Estimates for ideal, clean interfaces

ML-estimated r2SCAN+rVV10 predicts that a Pd16S7 (110) [I-43m]/YZn (100) [Pm-3m] junction has a work of separation of 4.3 J/m². ML-estimated r2SCAN+rVV10 gives a ditungsten boride (001) [I4/mcm]/lithium bromide (100) [Fm-3m] junction (remark: this method failed a lab check: work of separation) a work of separation of 0.5 J/m². ML-estimated r2SCAN+rVV10 predicts that a palladium (100) [Fm-3m]/scandium chloride (0001) [R-3] junction (remark: this method failed a lab check: work of separation) has a work of separation of 0.5 J/m². ML-estimated r2SCAN+rVV10 gives R-3c NaNO3(10-14) on I-42d CaGeN2(100) a work of separation of 0.8 J/m². ML-estimated r2SCAN+rVV10 gives a zirconia (111) [Fm-3m]/germanium telluride (111) [Fm-3m] junction a work of separation of 0.6 J/m². ML-estimated r2SCAN+rVV10 predicts that Im-3m Mo(110) on P63mc CdS(10-10) (remark: this method failed a lab check: work of separation) has a work of separation of 2 J/m². ML-estimated r2SCAN+rVV10 predicts that a titanium ditelluride (0001) [P-3m1]/TiGa3 (101) [I4/mmm] junction has a work of separation of 0.9 J/m². ML-estimated r2SCAN+rVV10 gives a scandium monosulfide (100) [Fm-3m]/HfRu (110) [Pm-3m] junction a work of separation of 2 J/m². ML-estimated r2SCAN+rVV10 predicts that P63/mmc Hf(10-10) on Pnma NiGe(001) has a work of separation of 3.8 J/m². ML-estimated r2SCAN+rVV10 predicts that a LuPd (100) [Pm-3m]/scandium monoselenide (100) [Fm-3m] junction has a work of separation of 1.5 J/m². ML-estimated r2SCAN+rVV10 predicts that I41/a ZrGeO4(001) on P4/nmm BaHI(001) has a work of separation of 0.3 J/m². ML-estimated r2SCAN+rVV10 predicts that a titanium hydride (101) [I4/mmm]/Ir3Si (001) [I4/mcm] junction has a work of separation of 4 J/m². ML-estimated r2SCAN+rVV10 gives Fm-3m Pd(100) on Pnma Ru2Si(100) a work of separation of 4.2 J/m². ML-estimated r2SCAN+rVV10 gives a magnesium hydride (110) [P42/mnm]/silver bromide (110) [Fm-3m] junction a work of separation of 0.6 J/m². ML-estimated r2SCAN+rVV10 predicts that a PtAl (100) [P213]/Ru7B3 (10-10) [P63mc] junction has a work of separation of 3.4 J/m². ML-estimated r2SCAN+rVV10 predicts that a zirconium (0001) [P63/mmc]/discandium carbide (01-11) [P-3m1] junction has a work of separation of 2.7 J/m². ML-estimated r2SCAN+rVV10 predicts that a FeCo (110) [Pm-3m]/barium hexafluorostannate (11-20) [R-3] junction (remark: this method failed a lab check: work of separation) has a work of separation of 0.5 J/m². ML-estimated r2SCAN+rVV10 predicts that a neodymium aluminate (10-14) [R-3c]/zinc sulfide (110) [F-43m] junction has a work of separation of 0.9 J/m². ML-estimated r2SCAN+rVV10 predicts that a Pt2B (10-10) [P63/mmc]/tungsten mononitride (10-12) [P-6m2] junction has a work of separation of 4.3 J/m². ML-estimated r2SCAN+rVV10 predicts that a copper indium sulfide (110) [I-42d]/KLaO2 (10-14) [R-3m] junction has a work of separation of 0.7 J/m². ML-estimated r2SCAN+rVV10 gives an YAg (100) [Pm-3m]/CaGe2O5 (10-1) [P-1] junction (remark: this method failed a lab check: work of separation) a work of separation of 4.1 J/m². ML-estimated r2SCAN+rVV10 gives Im-3m Ta(110) on I4/m Ga2Te5(100) (remark: this method failed a lab check: work of separation) a work of separation of 2.4 J/m². ML-estimated r2SCAN+rVV10 predicts that a tin (100) [I41/amd]/platinum diphosphide (110) [Pa-3] junction (remark: this method failed a lab check: work of separation) has a work of separation of 1.7 J/m². ML-estimated r2SCAN+rVV10 predicts that a Ru7B3 (11-20) [P63mc]/indium(I) bromide (110) [Cmcm] junction (remark: this method failed a lab check: work of separation) has a work of separation of 1.7 J/m².